Approximate values from a learned model for possibly hypothetical materials (not first-principles results):

We ran ML-r2SCAN+rVV10 on Hf-Si-Al-O glass (cation ratio Hf:Si:Al = 61:21:18) (remark: a learned potential made the glass) and found that its mass density ρm is 7.00 g/cm3.